Surrogate-model predictions

According to ML-predicted HSE, interstitial H next to interstitial Na in α-quartz SiO2 in P3221 has an association energy for neutral pair from neutral constituents (positive = bound) of 4.47 eV.
At the estimated HSE level, a nearest-neighbor Cu<sub>i</sub>–V<sub>Ga</sub> pair in gallium(III) phosphide shows an association energy for (V<sub>Ga</sub>–Cu<sub>i</sub>)<sup>-2</sup> formed from V<sub>Ga</sub><sup>-3</sup> + Cu<sub>i</sub><sup>+1</sup> (positive = bound) of 2.41 eV.
According to ML-estimated r²SCAN, Hf migration by the interstitial mechanism in Y2O3 in Ia-3 (bixbyite, charge +2) has a migration barrier of 2.01 eV.
According to ML-predicted HSE, a nearest-neighbor P<sub>Zr</sub>–Ge<sub>Zr</sub> pair in monoclinic zirconium oxide has an association energy for (Ge<sub>Zr</sub>–P<sub>Zr</sub>)<sup>+1</sup> formed from Ge<sub>Zr</sub><sup>0</sup> + P<sub>Zr</sub><sup>+1</sup> (positive = bound) of 0.65 eV.
At the estimated HSE level, Sc on Be's site next to interstitial H in wurtzite BeO in P63mc (remark: shallow levels aren't counted) shows a trap depth E<sub>c</sub> − E<sub>t</sub> (0/-2) of 0.9 eV.
According to estimated HSE, Cd on Hf's site next to interstitial Mn in monoclinic HfO2 in P21/c (remark: shallow levels aren't counted) has a trap level E<sub>t</sub> − E<sub>v</sub> (-2/-3) of 4.95 eV.
According to ML-HSE, a nearest-neighbor Ga<sub>Si</sub>–Ag<sub>C</sub> pair in 4H-carborundum has an association energy for neutral pair from neutral constituents (positive = bound) of 1.86 eV.
According to ML-predicted HSE, a nearest-neighbor O<sub>S</sub>–Ba<sub>W</sub> pair in tungstenite (tungsten disulphide) in P6<sub>3</sub>/mmc, #194 has an association energy for neutral pair from neutral constituents (positive = bound) of 1.33 eV.